MgCr₄Tc₃O₁₆ (magnesium chromium technetium oxide) (Cm); ML-DFT (r2SCAN); modulus of elasticity: 210 GPa